Estimates for ideal, clean interfaces

crystal; theory; remark; work of separation [J/m²]
P6₃/mmc ZrNi₃(101̄1) covered by Fd3̄m LaMg₂(111); ML-r2SCAN+rVV10; -; 3.6
I4/mmm NbPd3(001) on Pnma CaSnO3(010); ML-r2SCAN+rVV10; this method failed a lab check: work of separation; 3.8
Cm B₄C(010) covered by Fm3̄m SnTe(100); ML-r2SCAN+rVV10; -; 2.8
P-6m2 WC(11-20) on P4/mmm NbRu(110); ML-r2SCAN+rVV10; -; 5.1
film of Ir(001) on MgAl₂O₄(001); ML-r2SCAN+rVV10; this method failed a lab check: a work of adhesion's change between two substrates; 1.1
Cu(001) on ZnWO4(010) (wolframite structure); ML-r2SCAN+rVV10; this method failed a lab check: a work of adhesion's change between two substrates; 0.9
P2₁/c Pb₂O₃(102̄) covered by Pbcm PbO(100); ML-r2SCAN+rVV10; -; 0.4
R-3m NaN3(01-12) on I-42m Cu2WS4(001); ML-r2SCAN+rVV10; -; 0.2
Pnma PbBr₂(001) covered by F4̄3m GaAs(111)B; ML-r2SCAN+rVV10; -; 0.3
Pnma Sr₂Sn(001) covered by P6₃/mmc Zr(101̄1); ML-r2SCAN+rVV10; this method failed a lab check: work of separation; 1.6
Im3̄m Fe(111) covered by Fd3̄m Bi₂Ir₂O₇(111); ML-r2SCAN+rVV10; -; 2.9
film of Na(110) on Sr-terminated SrZrO₃(101); ML-r2SCAN+rVV10; this method failed a lab check: a work of adhesion's change between two substrates; 0.5
Fddd InOF(101) covered by F4̄3m InAs(110); ML-r2SCAN+rVV10; -; 0.9
Fm3̄m Pd(111) covered by Fd3̄m ScNi₂(111); ML-r2SCAN+rVV10; -; 4.8
R-3m NaLuS2(10-14) on Cmc21 Rb2Se3(010); ML-r2SCAN+rVV10; -; 0.6
Pm-3m NdHg(110) on Fm-3m Pd(110); ML-r2SCAN+rVV10; -; 4
P6₃/mmc Co(0001) covered by Pm3̄m MgAu(111); ML-r2SCAN+rVV10; -; 2.7
Pnnm CaBr₂(110) covered by I4/m Ti₄O₅(100); ML-r2SCAN+rVV10; this method failed a lab check: work of separation; 0.7
I4/mcm Ni₂B(101) covered by Pa3̄ PdSb₂(100); ML-r2SCAN+rVV10; -; 2.2
I4̄2d ZnSnAs₂(110) covered by Immm CsS(011); ML-r2SCAN+rVV10; -; 0.4
Pbam Ru₅Si₃(010) covered by P4/mmm CuAu(001); ML-r2SCAN+rVV10; -; 3.5
Pm3̄m ScF₃(110) covered by Pnnm PtO₂(100); ML-r2SCAN+rVV10; -; 1.8
P4/mmm K2PdCl4(001) on Pa-3 MgTe2(100); ML-r2SCAN+rVV10; -; 0.2
R3̄m KHoS₂(0001) covered by F4̄3m ZnSe(111)B; ML-r2SCAN+rVV10; -; 0.8